Approximate values: calculated results with some random noise added.

The approximate DFT-HSE06 functional places the metastable transition level ε(1+/2+) measured down from the CBM for an O interstitial in hexagonal lanthanum oxide (P-3m1, #164) (remark: the host may rearrange around O_i(+2)) at about 4.9 eV.
[approximate DFT-HSE06] The binding energy E_b (> 0 is attractive) for E_F = E_v + E_g/2 for a pair made of Al incorporated on the Ga sublattice and Ge incorporated on the Ga sublattice in hexagonal gallium nitride is about 0.2 eV.
We report the approximate DFT-r2SCAN binding energy E_b (> 0 is attractive) for Vac(Al)¹⁻ + Vac(O)²⁺ → (Vac(Al)–Vac(O))¹⁺ for an aluminum–oxygen divacancy in rhombohedral lanthanum aluminate (R-3c, #167) (remark: the host may rearrange around v_Al–v_O(+1); the host may rearrange around v_Al(-1)) as 2.1 eV.
Property: W_sep; system: a MnPt(001)/NiTe2(0001) stack; approximate r2SCAN+rVV10 value: 2.10 J m-2.
For a system consisting of B in a void on the film side of the a-Ti0.50Si0.50/Si interface (wide sample 8, site 1, coordinated by 2 Ti and 4 Si), the approximate r2SCAN (VASP, relaxed) electron Schottky barrier shift Δφ_Bn is about 0.1 eV.
